Learned estimates of DFT results for real and hypothetical materials (not first-principles results).

compound  space group  system  method  remark  result
NbAs(101)/K2HgO2(001) interface  -  -  ML-r2SCAN+rVV10  this method failed a lab check  work of separation 0.8 J/m2
RaYBiO4  Pca2_1  -  ML-HSE  -  ion-clamped dielectric constant 4.2
ZnTiMo(PO4)3  R3c  -  ML-r2SCAN+U  -  estimated energy band gap 1.3 eV
LaGaO3  Pnma  lanthanum vacancy hopping, ion charge: 3, path: the easiest  ML-r2SCAN on a learned potential's paths  -  migration energy ΔE_m 3.6 eV
69.5SiO2-22La2O3-8.5SrO glass (mol%)  -  -  ML-HSE  a learned potential made the glass  estimated E_g including tail states 5.7 eV
Tc3Fe  Cm  (010) surface  ML-r²SCAN  -  surface energy γ 2.8 J/m2
GaAs  F-43m  arsenic self-interstitial  ML-r2SCAN+rVV10 with HSE06 band edges  further charges may be stable  E(+/0) - E_VBM 0.6 eV
Mn impurity in Au at T = 600 K  -  -  ML-r²SCAN  -  grain boundary segregation free energy 0.0 eV
La0.5Bi0.5AlO3/SrTiO3 on LaScO3(001)  -  -  an ML model of a dielectric-dependent hybrid + spin-orbit coupling  this method failed a lab check  valence band offset E_v(La0.5Bi0.5AlO3) − E_v(SrTiO3) -0.1 eV
AgScS2  C2/c  antisite scandium on the silver sublattice  ML-HSE  further charges may be stable  E(0/-) - E_VBM 2.0 eV
SnTeO3  P4_1  -  ML-r²SCAN  -  hole eff. mass 2.9 mₑ
Ir(111) contact to single-layer WSSe (Se side down)  -  -  ML-r2SCAN+rVV10  -  work of adhesion W_adh for rigid separation 1.0 J/m2